formula & symmetry & functional & result \\
\hline
Ca$_2$MnPd$_3$As$_4$ (calcium manganese palladium arsenide) & P$\bar{4}$m2, No. 115 & ML-r²SCAN & plasma frequency 3.3 eV \\
Ba-Sr-Zn compound BaSr$_2$Zn$_2$ & P4/mbm, No. 127 & ML-r²SCAN & plasma frequency 2.6 eV \\
Sc-Ir-In compound Sc$_3$Ir$_4$In & Im$\bar{3}$m, No. 229 & ML-r²SCAN & plasma frequency 2.1 eV \\
Mn2Al3 & I4/mmm & ML-r²SCAN & plasma frequency 3.9 eV \\
ordered Cs$_{0.25}$K$_{0.75}$Cd$_{1.5}$Hg$_{0.5}$ & Imma, No. 74 & ML-r²SCAN & plasma frequency 2.7 eV \\
Hf-Ti-Nb compound HfTi$_4$Nb & Amm2, No. 38 & ML-r²SCAN & plasma frequency 2.8 eV \\
ScTi$_6$Zn$_2$Ge$_4$ (scandium titanium zinc germanide) & Im$\bar{3}$m, No. 229 & ML-r²SCAN & plasma frequency 2.3 eV \\
RbTe$_2$ (rubidium telluride) & P$\bar{3}$m1, No. 164 & ML-r2SCAN, from the Fermi surface & mean plasma frequency 5.1 eV \\